## monoclinic BaCa2Ag3Sb3 (space group P21/c)
ML-r2SCAN+rVV10 results
volume per atom: 27 Å3/atom

## orthorhombic Ba2S2Sc (space group Immm)
ML-r²SCAN results
volume per atom: 31 Å3/atom